| Crystal | Space group | Case | Theory | Result |
|---|---|---|---|---|
| Ca2Br2F | C2/c, no. 15 | at 300 K | ML-DFT (r2SCAN) | isotopically pure lattice thermal conductivity 1.64 W/(m K) |
| Y2OSe2 | P21/c | temperature: 300 | ML-DFT (r2SCAN) | mean lattice thermal conductivity with one isotope of each element at 300 K by the Boltzmann equation in r2SCAN 2.95 W/(m K) |
| MgRhON | Pca21, no. 29 | - | ML-DFT (r2SCAN) | mean lattice thermal conductivity with one isotope of each element at 300 K by the Boltzmann equation in r2SCAN 44 W/(m K) |
| ZnCdNi7O9 | Pmn21 | at 300 K | ML-r2SCAN+U | isotopically pure lattice thermal conductivity 13.2 W/(m K) |
| CaSnIrO6 | P-31c, no. 163 | at 300 K | ML-DFT (r2SCAN) | isotopically pure lattice thermal conductivity 7.3 W/(m K) |
| Sr6Te3Se2S | C2/m, no. 12 | at 300 K | ML-r2SCAN+rVV10 | isotopically pure lattice thermal conductivity 5.0 W/(m K) |
| Li2CaSiSe4 | I-42m | - | ML-DFT (r2SCAN) | mean lattice thermal conductivity with one isotope of each element at 300 K by the Boltzmann equation in r2SCAN 1.98 W/(m K) |
| KGaGe | P63/mmc, no. 194 | at 300 K | ML-DFT (r2SCAN) | isotopically pure lattice thermal conductivity 4.4 W/(m K) |
| KBa2GaF8 | I4/mmm, no. 139 | - | ML-DFT (r2SCAN) | mean lattice thermal conductivity with one isotope of each element at 300 K by the Boltzmann equation in r2SCAN 1.44 W/(m K) |
| Tl3Sc2SbS6 | C2/m, no. 12 | - | ML-r2SCAN+rVV10 | mean lattice thermal conductivity with one isotope of each element at 300 K by the Boltzmann equation in r2SCAN 1.03 W/(m K) |
| RbSnSb | Cc | at 300 K | ML-r2SCAN+rVV10 | isotopically pure lattice thermal conductivity 0.68 W/(m K) |
| CdBe4O5 | I-4, no. 82 | temperature: 300 | ML-DFT (r2SCAN) | mean lattice thermal conductivity with one isotope of each element at 300 K by the Boltzmann equation in r2SCAN 18.5 W/(m K) |